Estimated by a model fitted to DFT

According to surrogate HSE06 hybrid DFT, bromine incorporated on the nitrogen sublattice neighboring carbon incorporated on the nitrogen sublattice in wurtzite AlN (remark: shallow levels aren't counted) has a (+1/-1) transition level above the valence band of 4.8 eV.
At the ML-predicted r2SCAN meta-GGA level, Pd migration by the interstitial mechanism in C (space group Fd-3m) (diamond-cubic, charge +1) shows a migration barrier of 0.84 eV.
At the ML-predicted HSE06 hybrid DFT level, interstitial H next to interstitial Na in zinc-blende GaP (space group F-43m) shows an association energy (positive if bound) for neutral pair from neutral constituents of 2.13 eV.
At the estimated HSE06 hybrid DFT level, boron incorporated on the germanium sublattice neighboring zirconium incorporated on the germanium sublattice in quartz-type GeO2 (remark: shallow levels aren't counted) shows a (0/-1) acceptor level above the valence band of 1.83 eV.